Learned estimates of DFT results (not calculations)

crystal; symmetry; system; method; surface formation energy [J m-2]
strontium oxide; Fm-3m; (331)-oriented surface; ML-r²SCAN; 1.05